# Learned estimates of DFT results

formula & symmetry & case & method & result \\
\hline
PAsS3 & P2_1/c & - & ML-r2SCAN+rVV10 & minimum lattice thermal conductivity 0.486 W/(m K) \\
Tb2Si2O7 (terbium disilicate) & Fd-3m & - & ML-r²SCAN & strongest infrared line 457 cm-1 \\
BaSrMgAsP & Cmc2_1 & - & ML-r2SCAN+rVV10 & zero point energy 29.2 meV/atom \\
Cs2CuMnS4 & Fddd & - & ML-r2SCAN shifted to the HSE06 gap + spin-orbit coupling & onset of direct absorption at 1 per μm 1.13 eV \\
K2CoSiO4(100) surface & Pna2_1 & from the bulk band edges & ML-r2SCAN+U & electron affinity 0.56 eV \\
CaLaSnHf & F-43m & - & ML-r²SCAN & interband ε2 (3 eV) 12.6 \\
LiCa2S3O6 & P-1 & - & ML-r²SCAN & birefringence 0.204 \\
Sc3Nb2Ag2Au9 & Pnma & - & ML-r²SCAN & wavelength (dip in reflectance) 444 nm \\
La2BN3 & C2/m & - & ML-r²SCAN & strongest infrared line 1181 cm-1 \\
MnIn2B3H3O10 & P-1 & - & ML-r²SCAN & highest longitudinal phonon frequency at gamma 3334 cm-1 \\
Pd8Au2Hg & C2/m & - & ML-r²SCAN & resistivity times mean free path 11.6 ×10⁻¹⁶ Ω m² \\
Rb2Si3B4O13 & P-42m & - & ML-r²SCAN & mean sound speed 4.47 km/s \\
Cs26IrAu9Cl18 & I41/amd & - & ML-r2SCAN+rVV10 & estimated band gap with spin-orbit coupling 1.00 eV \\
Hf2Ni3Ru5 & Cmc2_1 & - & ML-r²SCAN & resistivity times mean free path along best axis 11.0 ×10⁻¹⁶ Ω m² \\
Ta7Fe17Ga8 & I4mm & - & ML-r²SCAN & interband ε2 (5 eV) 11.7 \\
AlGe2Sb & I-42d & - & ML-r2SCAN+rVV10 & Young's modulus 96 GPa \\